Machine-learning estimates for real and hypothetical materials (not first-principles results)

non-crystalline AsTeSe (atomic ratio As:Te:Se = 4:24:72)
functional: ML-r2SCAN+rVV10
remark: a learned potential made the glass
density: 4.69 g/cm3